Compound, Space group, Method, Estimated band gap Eg [eV]
Al1 Nb1 O4, No. 88, ML-HSE, 4.59